Values estimated by a neural network (not first-principles results):

According to ML-r2SCAN+rVV10, monoclinic Cd2Cl6Ru (Cm, monoclinic) has an estimated band gap E_g of 1.61 eV.

According to ML-r2SCAN+rVV10, BaO-terminated BaZrO3(001) covered by Cu3Au(111) (remark: this method failed a lab check) has an interfacial cleavage energy of 0.81 J/m^2.

At the ML-r2SCAN+rVV10 with HSE06 band edges level, Mo2N(101) on an YFeO3(110) substrate (remark: this method failed a lab check) shows an n-type Schottky barrier height of 0.98 eV.

According to ML-r2SCAN+rVV10, Nb(110) on Ta3N5(011) (pseudobrookite structure) (remark: this method failed a lab check) has an interfacial cleavage energy of 2.89 J/m^2.

At the ML-r2SCAN with HSE06 band edges level, InGaAs2(110) covered by PtSn (remark: this method failed a lab check) shows an n-type Schottky barrier height of 0.05 eV.

At the ML-r2SCAN+rVV10 level, the (116) face of tetragonal AsBInP (I-42d, tetragonal) shows a γ_surf of 0.97 J/m^2.

According to ML-r2SCAN, hexagonal Cr3Ga3Ge10Y3 (P63/mmc, hexagonal) (remark: without LO-TO splitting) has a highest Γ-point phonon frequency of 295 cm^-1.

According to ML-r2SCAN+rVV10, LiBr (Pm-3m) has a m_e* of 0.34 m0.

According to an ML model of a dielectric-dependent hybrid + spin-orbit coupling, the La0.5Bi0.5Sc0.75In0.25O3/SrSnO3 heterojunction, coherently strained to (001)-oriented GdScO3 (remark: this method failed a lab check) has a valence band lineup (La0.5Bi0.5Sc0.75In0.25O3 measured from SrSnO3) of 1.56 eV.

At the ML-r2SCAN+rVV10 level, a bilayer of Li2TeO3 (remark: this method failed a lab check) shows a reversible work of separation per unit interface area of 0.274 J/m^2.

According to ML-r2SCAN, PdSb2 on Si(001), with segregated Se has an interface energy of 0.69 J/m^2.

At the ML-r2SCANh level, monoclinic O6PoZr2 (C2/m, monoclinic) (remark: without LO-TO splitting) shows a highest Γ-point phonon frequency of 701 cm^-1.

At the ML-r2SCAN+rVV10 with HSE06 band edges level, a SnO(001)/AlGaAs2(100) [zincblende (110)] stack, fit 2 shows a valence band lineup (SnO measured from AlGaAs2) of 0.34 eV.

At the ML-r2SCAN+rVV10 level, Pr2In2Pd3Rh (P63mc) shows a free-carrier plasma frequency of 3.50 eV.

According to ML-HSE06, the (-111) face of triclinic ordered AgS1.5Se4.5 (P-1, triclinic) (from the bulk band edges) has a valence band maximum below the vacuum level of 5.54 eV.

At the ML model of the study of a defect (r2SCAN, against HSE06's band edges) level, a carbon dopant on an oxygen site in tetragonal O4RhTa (I-4m2, tetragonal) (remark: further charges may be stable) shows an E_form (mid-gap Fermi level, growth conditions favoring the defect) of 5.57 eV.

According to ML-r2SCAN, Ti3Zr/amorphous HfSiO4 (remark: a learned potential made the glass) has an ideal work of separation with unrelaxed surfaces of 3.21 J/m^2.

At the ML-r2SCAN level, InAs(100) covered by ScAg4 shows an interface energy of 0.17 J/m^2.

At the ML-r2SCAN level, RbCu2Al3O6 (R-3m) shows an ε(0) of 9.5.

At the ML-r2SCAN+rVV10 with HSE06 band edges level, TiTc(100) on a SnSe2(0001) substrate (remark: this method failed a lab check) shows an n-type Schottky barrier height of 0.17 eV.

At the ML-HSE06 level, the (10-1) face of monoclinic O12Os2Sc5 (C2/m, monoclinic) (from the bulk band edges) shows a valence band maximum below the vacuum level of 5.67 eV.

At the ML-PBEsol level, the (101) surface of NiNb (P4/mmm) shows a γ_surf of 2.31 J/m^2.

At the ML-r2SCAN level, orthorhombic BeHgTe4Zn2 (Pnc2, orthorhombic) shows an ion-clamped dielectric constant (r²SCAN) of 8.3.

According to ML-HSE06 + spin-orbit coupling, AlAs0.4375Sb0.5625/InP on GaAs(001) (remark: this method failed a lab check) has a valence band lineup (AlAs0.4375Sb0.5625 measured from InP) of 0.62 eV.